Sn(100)–Ti-ended Ti$_3$AlC$_2$(0001) interface by ML-r²SCAN+rVV10 (remark: this method failed a lab check) -> work of separation 3.4 J/m²
Pt(111)–C-ended Ti$_3$AlC(111) interface by ML-r²SCAN+rVV10 (remark: this method failed a lab check) -> work of separation 5.2 J/m²
CuZn(110)–WO$_2$(100) interface by ML-r²SCAN+rVV10 (remark: this method failed a lab check) -> work of separation 1.4 J/m²
Re(0001)–BaO-ended BaZrO$_3$(001) interface by ML-r²SCAN+rVV10 (remark: this method failed a lab check) -> work of separation 0.9 J/m²
Cd(0001)–V-ended V$_3$Si(001) interface by ML-r²SCAN+rVV10 (remark: this method failed a lab check) -> work of separation 2.3 J/m²
Al3Sc(111) on Mo2C(110) (ζ-Fe2N structure) by ML-r²SCAN+rVV10 (remark: this method failed a lab check) -> work of separation 3.6 J/m²
Ni(001) on TiSi(210) (FeB structure) by ML-r²SCAN+rVV10 (remark: this method failed a lab check) -> work of separation 4.3 J/m²
Co(0001)–W$_2$B(101) interface by ML-r²SCAN+rVV10 (remark: this method failed a lab check) -> work of separation 4.9 J/m²
Re(0001)–LaOBr(001) interface by ML-r²SCAN+rVV10 (remark: this method failed a lab check) -> work of separation 0.5 J/m²
Pd(111)–N-ended Ta$_2$N(0001) interface by ML-r²SCAN+rVV10 (remark: this method failed a lab check) -> work of separation 2.3 J/m²
Fe(110)–TaN-ended Ta$_2$N(10−11) interface by ML-r²SCAN+rVV10 (remark: this method failed a lab check) -> work of separation 3.5 J/m²
K(110)–PtSi(011) interface by ML-r²SCAN+rVV10 (remark: this method failed a lab check) -> work of separation 1.4 J/m²
Ta(110)–VB(111) interface by ML-r²SCAN+rVV10 (remark: this method failed a lab check) -> work of separation 5.3 J/m²
Ag(111)–LaPO$_4$(010) interface by ML-r²SCAN+rVV10 (remark: this method failed a lab check) -> work of separation 0.5 J/m²
Ir(111)–N-ended Ta$_2$N(11−21) interface by ML-r²SCAN+rVV10 (remark: this method failed a lab check) -> work of separation 3.3 J/m²
Na(110)–SnO2-ended BaSnO$_3$(001) interface by ML-r²SCAN+rVV10 (remark: this method failed a lab check) -> work of separation 1.7 J/m²
Bi(0001)–O-ended PdCoO$_2$(0001) interface by ML-r²SCAN+rVV10 (remark: this method failed a lab check) -> work of separation 1.5 J/m²
Rh(001)–Y-ended YB$_2$(11−21) interface by ML-r²SCAN+rVV10 (remark: this method failed a lab check) -> work of separation 4.1 J/m²
Pb(001)–PdSi(011) interface by ML-r²SCAN+rVV10 (remark: this method failed a lab check) -> work of separation 1.3 J/m²
Au(001)–Ti-ended Ti$_2$SnC(0001) interface by ML-r²SCAN+rVV10 (remark: this method failed a lab check) -> work of separation 4.5 J/m²
Sc(0001)–MgO(001) interface by ML-r²SCAN+rVV10 (remark: this method failed a lab check) -> work of separation 1.1 J/m²
Rh(001)–Ta-ended tungsten carbide-structured TaN(10−11) interface by ML-r²SCAN+rVV10 (remark: this method failed a lab check) -> work of separation 5.6 J/m²
Y(0001)–KTaO$_3$(110) interface by ML-r²SCAN+rVV10 (remark: this method failed a lab check) -> work of separation 2.3 J/m²
Sr(111) on Si-ended La2SiO5(010) (X1 oxyorthosilicate structure) by ML-r²SCAN+rVV10 (remark: this method failed a lab check) -> work of separation 0.9 J/m²